Predictions of a model fitted to DFT for known or invented materials (not calculations)

When Fm-3m Ni(110) on R-3 Y6WO12(11-20) is calculated with ML-r²SCAN+rVV10 with HSE06 band edges (remark: this method failed a lab check), the Φ_Bn is 1.15 eV.

When a neutral Cu monovacancy (VCu) in CuGaO(AsO4) (Pnma) (Cu-rich growth conditions) is calculated with ML-r2SCAN, the energy of formation is 3.52 eV.

When BaAl(BO3)F2 (BABF) (P2/c) (300 K) is calculated with ML-r2SCAN, the isotopically pure κ_ph is 2.37 W m⁻¹ K⁻¹.

When Y7ScTeO15 (P-1) is calculated with ML-r2SCAN, the mean linear CTE at 300 K is 7.3 ×10⁻⁶ K⁻¹.

When Pm-3m BaSnO3(110) on Ia-3 Lu2O3(110) is calculated with ML-r²SCAN+rVV10 (remark: this method failed a lab check), the work per unit area to separate the interface into two free surfaces is 1.63 J/m^2.

When Cu3NiO4 (copper nickel oxide) (P-1) is calculated with ML-HSE06, the high-frequency dielectric constant ε_∞ is 5.63.

When KCu4(PO4)3 (P-1) is calculated with ML-r²SCAN+U, the incompressibility is 81 GPa.

When Zr3Ga2/GaN(10-10) is calculated with ML-r²SCAN with HSE06 band edges (remark: this method failed a lab check), the Φ_Bn is 0.76 eV.